Surrogate-model predictions for materials that may not exist (not first-principles results):

Compound  Method  Remark  Band offset CBM(second layer) − CBM(first layer) [eV]
In0.375Al0.625P0.9375Sb0.0625/Zn0.6875Cd0.3125S on GaAs(001)  ML-HSE06 + spin-orbit coupling  this method failed a lab check  -0.25
GaAs/Al0.625Ga0.375As0.875P0.125 on Ge(110)  ML-HSE06 + spin-orbit coupling  this method failed a lab check  0.25
In0.125Ga0.875As0.9375Sb0.0625–Al0.375Ga0.625As0.5P0.5 heterointerface grown on GaAs(001)  ML-HSE06 + spin-orbit coupling  this method failed a lab check  0.34
CdTe–HgxCd1−xTe (x = 0.4375) heterointerface grown on CdTe(110)  ML-HSE06 + spin-orbit coupling  this method failed a lab check  -0.54
InxGa1−xAs (x = 0.3125)–AlAs1−xSbx (x = 0.25) heterointerface grown on In0.375Al0.625As(001)  ML-HSE06 + spin-orbit coupling  this method failed a lab check  0.64
InxGa1−xAs (x = 0.6875)–InxAl1−xP (x = 0.5625) heterointerface grown on InP(001)  ML-HSE06 + spin-orbit coupling  this method failed a lab check  0.81
AlAs0.5P0.25Sb0.25–ZnSe1−xTex (x = 0.1875) heterointerface grown on GaAs(001)  ML-HSE06 + spin-orbit coupling  this method failed a lab check  0.01
In0.1875Al0.3125Ga0.5N/ZnO on ZnO(10−10)  ML-HSE06 + spin-orbit coupling  this method failed a lab check  -0.20